Machine-learning estimates for known or invented materials

PaCeO₄ (space group R3̄m, No. 166) by ML-r2SCAN meta-GGA => hole effective mass in the ab plane 11.2 mₑ
Pd₆SiAs₂ (space group P6̄2m, No. 189) by ML-r2SCAN meta-GGA => lowest bare plasma energy over all polarisations 3.92 eV
OsBe4Ge (space group F-43m) by ML-r2SCAN meta-GGA => constant-volume specific heat capacity at 298 K 0.355 J/(g K)
Ag₆Y₂La (space group Immm, No. 71) by ML-r2SCAN meta-GGA => lowest bare plasma energy over all polarisations 3.11 eV